Estimates, from a fitted model

Table. ML-estimated Young's modulus [GPa].
ordered TlGa3Te4.5Se1.5 is 39
Sr2GaTeO6 (I4/m) is 170
Ta3GeC is 280
C6Ta2Y3 (No. 139) is 240
Ag2S0.94Se0.06 is 27
S3Sn is 46
Zr2Sb5 is 120
Ba4O8TaY (No. 65) is 130
Ti0.9Zr0.1C is 440
Ti2Nb2C3 is 360
Nb2FeNi is 200
LaIn12Ru4 is 120
Gd2Ge6Lu2O21Tm2 is 150
Ti0.96Ge0.04 is 130
Cr2Ir is 300
La(ClO3)3 (P21/c) is 36